Surrogate-model predictions

formula & theory & remark & work of separation [J/m²] \\
\hline
film of Pnma Pd$_{3}$B (010) on F$\bar{4}$3m GaAs (110) & ML-estimated r2SCAN+rVV10 & this method failed a lab check: work of separation & 1.73 \\
Cmcm HfSi2(010) on P63mc GaN(10-10) & ML-estimated r2SCAN+rVV10 & this method failed a lab check: work of separation & 2.24 \\
film of Fm$\bar{3}$m Rb$_{2}$PbCl$_{6}$ (110) on R$\bar{3}$m SrZrN$_{2}$ (10$\bar{1}$4) & ML-estimated r2SCAN+rVV10 & - & 1.07 \\
film of R$\bar{3}$m PdCoO$_{2}$ (01$\bar{1}$5) on Pnma SrCaSi (001) & ML-estimated r2SCAN+rVV10 & this method failed a lab check: work of separation & 2.57 \\
P-6m2 LiPd(10-10) on I4/mmm TiH2(101) & ML-estimated r2SCAN+rVV10 & - & 2.59 \\
film of Pcca BiGaO$_{3}$ (100) on P2$_{1}$3 FeSi (100) & ML-estimated r2SCAN+rVV10 & - & 1.84 \\
I4/mcm Hf2Si(211) on Fm-3m ZrC(100) & ML-estimated r2SCAN+rVV10 & - & 2.7 \\
film of Pbcn Mo$_{2}$C (101) on P$\bar{3}$m1 Pr$_{2}$O$_{2}$Se (0001) & ML-estimated r2SCAN+rVV10 & this method failed a lab check: work of separation & 1.99 \\